compound; functional; remark; result
ZnO(0001)/Ti2AlC interface; ML-r²SCAN with HSE06 band edges; this method failed a lab check; Schottky barrier height for electrons -0.58 eV
amorphous B2O3-SrO (molar ratio 66.7:33.3); ML-r²SCAN; a learned potential made the glass; static relative permittivity 6.18